Machine-learning estimates, not calculations

crystal & functional & remark & work of separation [J/m²] \\
\hline
NiSi2(110) [Fm-3m]/LiO(0001) [P63/mmc] junction & ML-predicted r²SCAN+rVV10 & this method failed a lab check: work of separation & 0.8 \\